Machine-learning estimates, not calculations

RuAl(110) on TiSi2(010) (C54 structure); ML-estimated r2SCAN+rVV10 (remark: this method has passed no lab check, and failed one on pairs that react); interface separation energy 4.33 J/m²
Fd-3m YIr2(110) on P63/mmc Os(0001); ML-estimated r2SCAN+rVV10; work of separation per unit area 4.52 J/m²
Pnma BaCu₂S₂(100)/P4/mmm Ca₃BN₃(110) interface; ML-estimated r2SCAN+rVV10; work of separation per unit area 1.49 J/m²
Pnma LaRhO₃(100)/P4̄3m Cu₃VSe₄(110) interface; ML-estimated r2SCAN+rVV10; work of separation per unit area 1.22 J/m²
Pna2₁ MgGeN₂(100)/Pnma Sr₂Si(100) interface; ML-estimated r2SCAN+rVV10; work of separation per unit area 1.58 J/m²
P4/mmm TiAlN₂(001) [rock salt (100)]/R3̄m LiRhO₂(101̄4) interface; ML-estimated r2SCAN+rVV10 (remark: this method failed a lab check: work of separation); work of separation per unit area 4.42 J/m²
Au(001)/Zr-terminated Zr₂SnC(0001) (211 MAX structure) stack; ML-estimated r2SCAN+rVV10 (remark: this method has passed no lab check, and failed one on pairs that react); interface separation energy 4.18 J/m²
Pm3̄m PrCd(100)/P6₃mc ZnO(112̄0) interface; ML-estimated r2SCAN+rVV10 (remark: this method failed a lab check: work of separation); work of separation per unit area 2.72 J/m²
P6₃/mmc MnAs(101̄0)/P4/mmm CoPt(101) interface; ML-estimated r2SCAN+rVV10; work of separation per unit area 2.41 J/m²
Fm3̄m LaMg₃(110)/Pnma BaCO₃(101) interface; ML-estimated r2SCAN+rVV10 (remark: this method failed a lab check: work of separation); work of separation per unit area 0.73 J/m²
Pnma YScO₃(001)/Pnma YCrO₃(001) interface; ML-estimated r2SCAN+rVV10; work of separation per unit area 3.48 J/m²
P4/nmm InBi(001) on P42/mnm MgSb2O6(001); ML-estimated r2SCAN+rVV10 (remark: this method failed a lab check: work of separation); work of separation per unit area 1.28 J/m²